Estimates, from a fitted model

For each compound: ML-estimated formation energy [eV/atom]; ML-estimated modulus of compression [GPa]; ML-estimated Debye characteristic temperature [kelvins]; ML-estimated melting point [kelvins]; ML-estimated polycrystalline shear modulus [GPa]
Sc<sub>2</sub>Fe<sub>2</sub>Se<sub>3</sub>O<sub>12</sub> is -1.9 61 375 1233 32.0
Ag<sub>8</sub>SnTe<sub>6</sub> is -0.17 42 142 1014 12.1
CuCPt is 0.28 160 277 1280 55
KEuCl<sub>4</sub> is -2.4 22 179 877 9.1
AuS is -0.04 35 143 858 14.0
Al<sub>2</sub>Rh is -0.8 150 467 1669 80
Be<sub>4</sub>Pb is 0.17 90 406 1271 57
NaBrF<sub>4</sub> (#140) is -1.6 21 224 427 10.2
In(AgTe)<sub>2</sub> is -0.25 39 138 942 13.9
Sm<sub>3</sub>InCuS<sub>7</sub> is -1.7 67 276 1528 31.9
Be<sub>2</sub>B<sub>3</sub>Pt<sub>9</sub> is -0.35 240 256 1569 70
FeO<sub>4</sub>Sc is -2.3 150 583 1497 76
Re<sub>3</sub>Se<sub>7</sub>F<sub>7</sub> is -1.2 25 186 753 15.3
Ce<sub>0.58</sub>Nd<sub>0.42</sub>O<sub>1.85</sub> (#225) is -3.8 170 431 2653 76
CdCu is -0.04 100 231 1021 28.7
Li<sub>4</sub>Si is -0.24 28 498 959 20.7
HfP<sub>2</sub>O<sub>6</sub>F<sub>2</sub> is -3.0 37 366 1174 33.4
CaY<sub>2</sub>CuO<sub>5</sub> is -3.1 130 466 2168 63
Co<sub>0.02</sub>Ni<sub>0.98</sub>HF is -1.2 80 425 783 37.0
BaSi<sub>0.56</sub>Mn<sub>0.44</sub>O<sub>3</sub> is -3.0 90 380 1827 45.6
ZrHf3O8 is -3.9 190 492 2788 103
AgBO<sub>2</sub> is -1.7 65 280 1048 18.6
RbIBr<sub>2</sub> is -1.1 9 108 522 4.63
Ni<sub>2</sub>AsHO<sub>5</sub> is -1.4 90 451 1375 46.9